Surrogate-model predictions

Crystal	Functional	Work of interfacial separation [J m⁻²]
cubic YSe(100)/cubic LaZn(110) junction	ML-estimated r2SCAN+rVV10	1.08
hexagonal SrAgP(10-12)/tetragonal K2UO4(001) junction	ML-estimated r2SCAN+rVV10	0.58